Estimated by a model fitted to DFT

1. TiSi2(111) (Fddd) deposited on TmOI(001): ML-r2SCAN+rVV10 (remark: this method failed a lab check: work of separation) work of separation W_sep 0.27 J/m^2